At the ML-DFT (r2SCAN) level, tetragonal Y2TcO5(231) (I4/m) shows an ionization potential of 5.07 eV.
At the ML-DFT (r2SCAN) level, orthorhombic Cd2BeO3(010) (Cmc21) shows an ionization potential of 5.79 eV.
According to ML-r2SCAN+rVV10, rhombohedral BaSn3S4(10-11) (R-3m) has an ionization potential of 4.11 eV.
At the ML-r2SCAN+rVV10 level, orthorhombic CuGaTeS(001) (I212121) shows an ionization potential of 5.18 eV.
According to ML-r2SCAN+rVV10, tetragonal ZnCO2(110) (I-42d) has an ionization potential of 6.87 eV.
According to ML-DFT (r2SCAN), rhombohedral KBaBiWO6(01-18) (R3) has an ionization potential of 5.54 eV.
According to ML-DFT (r2SCAN), cubic Ga2Hf2O7(110) (Fd-3m) has an ionization potential of 6.44 eV.
According to ML-r2SCAN+rVV10, the (120) surface of TbInSiO5 (P21/c) (remark: 4f levels left out) has an ionization potential of 6.50 eV.
At the ML-DFT (r2SCAN) level, orthorhombic KGdOF2(101) (Pnma) shows an ionization potential of 4.33 eV.
At the ML-r2SCAN+rVV10 level, the (100) surface of CaPTe3 (P21/c) shows an ionization potential of 5.35 eV.
At the ML-DFT (r2SCAN) level, rhombohedral KCeSe2(10-14) (R-3m) shows an ionization potential of 3.41 eV.
According to ML-r2SCAN+rVV10, triclinic RuMo2Se4(010) (P-1) has an ionization potential of 5.26 eV.
At the ML-DFT (r2SCAN) level, orthorhombic BaHf4N6(130) (Cmcm) shows an ionization potential of 3.34 eV.
According to ML-DFT (r2SCAN), rhombohedral BaSb2Te4(0001) (R-3m) has an ionization potential of 5.42 eV.
According to ML-DFT (r2SCAN), tetragonal Ba2DyO3Br(001) (P4/nmm) (remark: 4f levels left out) has an ionization potential of 6.34 eV.
According to ML-DFT (r2SCAN), monoclinic AcFeSiO5(011) (Pc) has an ionization potential of 5.32 eV.
According to ML-DFT (r2SCAN), cubic lead chlorofluoride(100) (P213) has an ionization potential of 7.05 eV.
According to ML-DFT (r2SCAN), tetragonal CaCd(SO4)2(101) (I-4m2) has an ionization potential of 6.75 eV.
According to ML-DFT (r2SCAN), the (111) surface of NaH2AsO4 (P21) has an ionization potential of 7.38 eV.
At the ML-r2SCAN+rVV10 level, the (010) surface of Rb3GaSe3 (C2/m) shows an ionization potential of 3.71 eV.
According to ML-DFT (r2SCAN), the (001) surface of Cu4InGa11As8S8 (P-4m2) has an ionization potential of 5.47 eV.
At the ML-DFT (r2SCAN) level, hexagonal gallium antimonide(11-20) (P63mc) shows an ionization potential of 4.70 eV.
According to ML-DFT (r2SCAN), orthorhombic BaLaSbO5(001) (P212121) has an ionization potential of 4.74 eV.
At the ML-DFT (r2SCAN) level, rhombohedral LiH3F4(10-14) (R-3c) shows an ionization potential of 9.41 eV.